Estimates from a network trained on simulations (not calculations).

With ML-r2SCAN+rVV10, we obtain for monoclinic As2Te3 (201) covered by tetragonal MnO2 (110) (remark: this method failed a lab check) a work of separation of 0.65 J/m².
Calculations on the monoclinic MgAl4SiP6(10-1) surface (P21, #4) with ML-r2SCAN+rVV10 yield a surface energy of 1.02 J/m2.
Calculations on orthorhombic ZnF2·4H2O (Pca21, #29) with ML-G0W0 with spin-orbit coupling yield a predicted band gap of 8.94 eV.
With ML-DFT-HSE06, we obtain for melt-quenched amorphous Si0.5Mg0.45Ti0.05O1.308N0.162 (remark: a learned potential made the glass) a predicted gap with tail states of 4.09 eV.
With ML-DFT-r2SCAN, we obtain for CaB2C2 (P4/mbm) a phonon-limited resistivity at 300 K of 34.6 μΩ cm.
With ML-r2SCAN+rVV10, we obtain for melt-quenched amorphous Hf0.7Zr0.25Al0.05O0.79N0.79 (remark: a learned potential made the glass) a formation energy of -2.66 eV/atom.
Calculations on La3VO5(OH)3 (P21/m) with ML-DFT-HSE06 yield an electronic permittivity of 3.63.
Calculations on orthorhombic calcium aluminum oxide Ca2Al6O11 (Pnnm, #58) with ML-r2SCAN+U yield a shear modulus of 81 GPa.
With ML-r2SCAN with HSE06 band edges, we obtain for antisite titanium on the molybdenum sublattice (Ti(Mo)) in monoclinic zirconium titanium molybdenum oxide ZrTi4MoO13 (C2/m, #12) (remark: further charges may be stable) a transition level above valence band (+1/0) of 0.89 eV.
With ML-r2SCAN+U+rVV10, we obtain for triclinic Cr2Pd3S4O24 (P-1, #2) (remark: without LO-TO splitting) a highest zone-center phonon frequency of 1218 cm-1.
With ML-r2SCAN+rVV10, we obtain for Pt(111) on Sc2O3(110) (bixbyite structure) (remark: this method failed a lab check) a work of separation of 1.40 J/m².
Calculations on the rhombohedral yttrium bismuth thorium telluride YBiThTe2(11-23) surface (R3m, #160) (from the bulk band edges) with ML-DFT-HSE06 yield an ionization energy of 4.70 eV.